Compound, Space group, Method, Remark, Result
tetragonal Cu₅Se₃, #94, ML-r2SCAN, -, phonon-limited resistivity at 300 K 74 μΩ cm
film of TaN on amorphous ZrO₂, -, ML-r2SCAN, a learned potential made the glass, unrelaxed work of separation 3.0 J/m²
film of Al₃Pt on amorphous SiO₂, -, ML-r2SCAN, a learned potential made the glass; this method failed a lab check, effective work function 3.9 eV
Ge₀.₇₁₈₇₅Si₀.₂₈₁₂₅/Si₀.₀₃₁₂₅Ge₀.₈₇₅Sn₀.₀₉₃₇₅ heterojunction on a (001) Ge substrate, -, ML-HSE06+SOC, this method failed a lab check, hole barrier from the first layer into the second -0.3 eV